Machine-learning estimates, not calculations

compound	theory	work of separation [J/m²]
Fd-3m C(111) on P-1 Mg2V2O7(001)	surrogate r2SCAN+rVV10	2.1